Machine-learning estimates, not calculations

Within ML-predicted HSE06, As on the O site paired with substitutional Ca on the Al sublattice in α-Al2O3 (remark: shallow levels aren't counted) is found to have a position of the -1/-2 level above the VBM of 4.35 eV.

Within ML-HSE06, N at a site normally held by O as a nearest neighbour of a single Zn atom replacing Ga in InGaZnO4 (P2/m) (an ordered alloy) (remark: shallow levels aren't counted) is found to have an energy of the +3/-1 transition above the valence band top of 1.61 eV.

Within surrogate HSE06, the nearest-neighbour configuration of interstitial C and an interstitial C atom in wurtzite AlN (remark: shallow levels aren't counted) is found to have a -2/-4 level relative to the VBM of 5.23 eV.

Within surrogate HSE06, a nearest-neighbor pair of Se substituting for O and La substituting for Ti in rutile TiO2 (remark: shallow levels aren't counted) is found to have an energy of the +1/-1 transition above the valence band top of 1.33 eV.